Approximate values from a learned model for known or invented materials

According to ML-HSE06 hybrid DFT, a carbon atom occupying a phosphorus lattice site in SrP$_{2}$ (space group P2$_{1}$/c, monoclinic) (remark: further charges may be stable) has a transition level above valence band (0/-1) of 0.8 eV.

At the ML-HSE06 with spin–orbit coupling level, In$_{x}$Al$_{1-x}$Sb (x = 0.0625)/In$_{0.25}$Al$_{0.75}$As$_{0.5}$Sb$_{0.5}$ grown on GaSb(001) (remark: this method failed a lab check) shows an electron barrier from the first layer into the second of -0.2 eV.

According to ML-r2SCAN, quasi-harmonic to first order, Y$_{2}$AsS (space group R$\bar{3}$m, rhombohedral) has a mean linear thermal expansion at 300 K by r2SCAN of 11 10⁻⁶/K.

At the ML-r2SCAN+rVV10 level, a-Sb-Ag-Te (28 at.% Ag and 6 at.% Te, balance Sb) (remark: a learned potential made the glass) shows a density of 7.1 g/cm³.

At the ML-r2SCAN meta-GGA level, Be2SnSiAs4 (space group I-4) shows a mean lattice thermal conductivity with one isotope of each element at 300 K by the Boltzmann equation in r2SCAN of 38 W/(m K).

According to ML-HSE06 hybrid DFT, PbZn$_{3}$Se$_{4}$ (space group I$\bar{4}$2m, tetragonal) has a predicted band gap of 1.6 eV.

At the ML-r2SCAN meta-GGA level, Cs$_{2}$Cu$_{2}$TiTe$_{4}$ (space group C222, orthorhombic) shows a mean lattice thermal conductivity with one isotope of each element at 300 K by the Boltzmann equation in r2SCAN of 1.1 W/(m K).

According to ML-r2SCAN+rVV10, the TiSi-terminated Mn5Si3-structured Ti$_{5}$Si$_{3}$(0001)/Fe(110) interface (remark: this method failed a lab check) has a work of separation of 4.0 J/m².

At the ML-r2SCAN+rVV10 level, a NaHF$_{2}$(01$\bar{1}$2) (R$\bar{3}$m)/CuAlTe$_{2}$(103) (I$\bar{4}$2d) stack (remark: this method failed a lab check) shows a work of separation of 0.4 J/m².

At the ML-r2SCAN+rVV10 level, bilayer VO(OH)2 (remark: this method failed a lab check) shows a work of separation of 0.93 J/m².

At the ML-HSE06 hybrid DFT level, a zirconium atom occupying an yttrium lattice site in yttrium orthosilicate (Y$_{2}$SiO$_{5}$) (space group P2$_{1}$/c, monoclinic) (remark: further charges may be stable) shows a transition level above valence band (+1/0) of 5.3 eV.

At the ML-r2SCAN meta-GGA level, a film of NiZr on a-Al$_{2}$O$_{3}$ (remark: a learned potential made the glass) shows a unrelaxed work of separation of 3.0 J/m².